According to ML-HSE06, the (131) surface of Na2FeI4 (space group Amm2, orthorhombic) (from the bulk band edges) has an ionization potential of 6.26 eV.
According to ML-HSE06, the (100) surface of Ca3CrP4O15 (space group P2/m) (from the bulk band edges) has an ionization potential of 7.13 eV.
At the ML-r2SCAN level, the (010) surface of C9H13N3O4 (space group P-1, triclinic) (from the bulk band edges) shows an ionization potential of 5.57 eV.
According to ML-HSE06, the (-131) surface of Na3Cr2Ga3Si7 (space group P-1, triclinic) (from the bulk band edges) has an ionization potential of 4.00 eV.
According to ML-HSE06, the (100) surface of Bi3PS6 (space group P21/m, monoclinic) (from the bulk band edges) has an ionization potential of 5.53 eV.
At the ML-r2SCAN+U level, the (131) surface of CaMn4O6 (space group Cmcm, orthorhombic) (from the bulk band edges) shows an ionization potential of 3.85 eV.
At the ML-r2SCAN level, the (001) surface of Mg2NbN3 (space group Amm2, orthorhombic) (from the bulk band edges) shows an ionization potential of 4.62 eV.
At the ML-r2SCAN+rVV10 level, the (101) surface of Li7BiS2 (space group Pnma, orthorhombic) (from the bulk band edges) shows an ionization potential of 3.39 eV.
At the ML-HSE06 level, the (01-12) surface of RbPaAs2O6 (space group R-3, rhombohedral) (from the bulk band edges) shows an ionization potential of 6.51 eV.
According to ML-r2SCAN, the (211) surface of platinum(II) sulfide (space group P42/m, tetragonal) (from the bulk band edges) has an ionization potential of 5.76 eV.
According to ML-HSE06, the (100) surface of CaHgSi2P4 (space group I-4, tetragonal) (from the bulk band edges) has an ionization potential of 5.47 eV.
According to ML-HSE06, the (001) surface of LiGdH2O (space group C2/m, monoclinic) (from the bulk band edges) has an ionization potential of 5.24 eV.
According to ML-HSE06, the (001) surface of Ca2AlN2F (space group Pnma, orthorhombic) (from the bulk band edges) has an ionization potential of 4.82 eV.
At the ML-HSE06 level, the (0001) surface of Mg3ZnO4 (space group P63/mmc, hexagonal) (from the bulk band edges) shows an ionization potential of 6.02 eV.
At the ML-r2SCAN level, the (010) surface of CaBe(CO3)2 (space group C2/m, monoclinic) (from the bulk band edges) shows an ionization potential of 7.33 eV.
At the ML-HSE06 level, the (100) surface of lanthanum niobate (space group P21/c, monoclinic) (from the bulk band edges) shows an ionization potential of 7.09 eV.